Neural-network predictions for known or invented materials (not calculations).

crystal, space group, functional, cohesive energy [eV/atom]
orthorhombic In1 Sc6 Zn2, Immm, ML-r2SCAN meta-GGA, 3.54
monoclinic Cs1 O3 Ti1, Cc, ML-r2SCAN meta-GGA, 5.32
Bi2CdF12, P-1, ML-r2SCAN+rVV10, 3.24
trigonal Ba1 Ca1 Ir1 O6, P-31c, ML-r2SCAN meta-GGA, 4.89